Estimates, from a fitted model

For each compound: ML-estimated highest zone-centre phonon frequency [cm⁻¹]; ML-estimated bulk modulus B [GPa]
Bi₂CuS₄: 310 46.5
RbAlS2: 507 24.6
FePr₂S₄: 354 77
Sr2BaWO6: 823 108
WNiBa₂S₆: 445 55
Sr₂V₅O₁₂: 1024 40.2
O₀.₉Pt₀.₁: 1171 21.8
Na2HgBr0.05I3.95: 181 11.3